a-Al2O3/Au3Ba interface | ML-r²SCAN (remark: a learned potential made the glass; this method failed a lab check) | effective work function (EWF) 3.46 eV
BaHgSe2 [Pmc21, #26], Ge_Ba | ML-r²SCAN+rVV10 with HSE06 band edges (remark: further charges may be stable) | (+/0) CTL above the VBM 0.34 eV
MnPb2S4 (1 0 0) [Fd-3m, #227] | ML-r²SCAN+U+rVV10 | IP 5.23 eV
KGaTi3O8 (2 0 -1) [P2/m, #10], from the bulk band edges | ML-r²SCAN | IP 6.33 eV